Q: What does ML-r2SCAN give for Ba3Hf2Cu8P8Br2O40 (P4212)?
A: The lattice vibrational free energy at 298 K is 54 meV/atom.

Task: estimate the ML-r2SCAN+rVV10 result for P63/mmc BaAgSb(0001)/P-6c2 BaTiSi3O9(11-20).
Answer: shortest distance across the interface 2.5 angstrom

Task: estimate the ML-r2SCAN result for Li2ZnSeS (P3m1).
Answer: largest thickness-shear coupling k² 5 %

Task: estimate the ML-r2SCAN+U result for Pt2Co3Te3O16 (Cm).
Answer: C12 72 GPa

Q: What does ML-r2SCAN+rVV10 give for ZnFeS2 (P-4m2)?
A: The hole effective mass along c is 5 m_0.

Q: What does ML-r2SCAN give for EuSeO4 (I41/a)?
A: The lattice vibrational free energy at 298 K is 31 meV/atom.

Task: estimate the ML-r2SCAN+rVV10 result for LaMnSnSe (P21/c).
Answer: C66 37 GPa

Q: What does ML-r2SCAN shifted to the HSE06 gap give for RaCu(CO3)F2 (P63/m)?
A: The optical absorption coefficient for vertical transitions at a wavelength of 589 nm is 0 per μm.